Learned estimates of DFT results for known or invented materials (not calculations)

glassy Si<sub>0.46</sub>Y<sub>0.27</sub>W<sub>0.19</sub>B<sub>0.08</sub>O<sub>0.97</sub>N<sub>0.7</sub> by ML-r2SCAN (remark: a learned potential made the glass) → dielectric constant κ (static) 11.9
amorphous Se77Al13La10 oxide by ML-r2SCAN (remark: a learned potential made the glass) → dielectric constant κ (static) 9.4
amorphous Si29Zr53S18 by ML-r2SCAN (remark: a learned potential made the glass) → dielectric constant κ (static) 18.3
amorphous Ga65Al35 oxynitride with 18% N by ML-r2SCAN (remark: a learned potential made the glass) → dielectric constant κ (static) 10.8
amorphous Ta85Si15 oxide by ML-r2SCAN (remark: a learned potential made the glass) → dielectric constant κ (static) 15.4
glassy Te<sub>53</sub>As<sub>27</sub>Ge<sub>20</sub> by ML-r2SCAN (remark: a learned potential made the glass) → dielectric constant κ (static) 21.9
glassy Mg<sub>57</sub>H<sub>43</sub> (density 1.881 g/cm³) by ML-r2SCAN (remark: a learned potential made the glass) → dielectric constant κ (static) 10.5
glassy B<sub>0.78</sub>Si<sub>0.22</sub>O<sub>1.07</sub>N<sub>0.36</sub> by ML-r2SCAN (remark: a learned potential made the glass) → dielectric constant κ (static) 4.03